compound  space group  method  result
PtGe15O32  C2, No. 5  ML-r2SCAN, averaged at 300 K, over all directions  direction-averaged hole mass 5 m_e
Pr2GeO4Se  Pbcm, No. 57  ML-DFT-r2SCAN  hole effective mass mh* 0.9 m_e
Cs2BiAt2HPbBr5  P1, No. 1  ML-r2SCAN+rVV10  hole effective mass mh* 0.7 m_e
C18H13Cl2N3OS  P-1, No. 2  ML-r2SCAN+rVV10  hole effective mass mh* 10 m_e
Na4Al3HSi3O14  Cc  ML-DFT-r2SCAN  hole effective mass mh* 14 m_e
Sr4YV3O12  I4/mmm  ML-r2SCAN+U  hole effective mass mh* 4 m_e
B7H17FO2Si  P21, No. 4  ML-r2SCAN+rVV10  hole effective mass mh* 13 m_e
CoSiN2  I-42d, No. 122  ML-r2SCAN+rVV10  hole effective mass mh* 3.2 m_e
Rb2Sr2LaV7O18  P-1, No. 2  ML-r2SCAN+U  hole effective mass mh* 7 m_e
GaCrTe3  P21/m, No. 11  ML-r2SCAN+rVV10  hole effective mass mh* 0.6 m_e
BiCuSnSe3  P21/m  ML-r2SCAN+rVV10  hole effective mass mh* 0.7 m_e
Rb2SeF6  P-3m1, No. 164  ML-DFT-r2SCAN  hole effective mass mh* 9 m_e
C9H11AlN2  C2/m, No. 12  ML-r2SCAN+rVV10  hole effective mass mh* 4 m_e
MgMn2SiO6  R3, No. 146  ML-r2SCAN+U  hole effective mass mh* 2.1 m_e
C16H15N3OS  P-1, No. 2  ML-HSE06 with spin-orbit coupling where it matters, averaged at 300 K, over all directions  average effective mass of holes with the HSE06 hybrid functional 9 m_e
BeXeF2  C2221, No. 20  ML-r2SCAN+rVV10  hole effective mass mh* 1.9 m_e
ZnAu2(CP)8·8H2O  P-1  ML-r2SCAN+rVV10  hole effective mass mh* 2.7 m_e
GdInTeO6  P312, No. 149  ML-DFT-r2SCAN  hole effective mass mh* 5 m_e
TlAsS2O8  R-3, No. 148  ML-DFT-r2SCAN  hole effective mass mh* 3 m_e
La6Sc3V3Ga4Te2S22  C2/c, No. 15  ML-r2SCAN+rVV10  hole effective mass mh* 8 m_e
La3HfZr2Cu3S12  Imma, No. 74  ML-DFT-r2SCAN  hole effective mass mh* 0.9 m_e
TlMnP3O9  Pnma, No. 62  ML-r2SCAN+U  hole effective mass mh* 24 m_e
Cs3VTe3Se  I-4  ML-r2SCAN+rVV10  hole effective mass mh* 1.9 m_e
MgSe2  Pa-3, No. 205  ML-DFT-r2SCAN  hole effective mass mh* 1.0 m_e
Mg2VN3  Cmce, No. 64  ML-DFT-r2SCAN  hole effective mass mh* 1.0 m_e
C14H10CuN4O6W2  P-1, No. 2  ML-r2SCAN+rVV10  hole effective mass mh* 17 m_e
Sr7SnSe7O22  R-3m, No. 166  ML-DFT-r2SCAN  hole effective mass mh* 11 m_e
SrZnBiI  R-3m, No. 166  ML-r2SCAN+rVV10  hole effective mass mh* 0.6 m_e
HoTiTaO6  P21/c, No. 14  ML-DFT-r2SCAN  hole effective mass mh* 4 m_e
RbTl2FeCl6  Cm, No. 8  ML-r2SCAN+U+rVV10  hole effective mass mh* 2.7 m_e
Ge14H17IO3S  P21, No. 4  ML-r2SCAN+rVV10  hole effective mass mh* 2.6 m_e
CsLiMoS4  P21/m, No. 11  ML-r2SCAN+rVV10  hole effective mass mh* 1.5 m_e